Estimates for ideal, clean interfaces

## cubic V(110) grown on orthorhombic AgCuS(010)
ML-estimated r2SCAN+rVV10 results
remark: this method failed a lab check: work of separation
separation work: 3.53 J/m^2

## cubic TiC(100) grown on cubic ErMg(110)
ML-estimated r2SCAN+rVV10 results
separation work: 2.63 J/m^2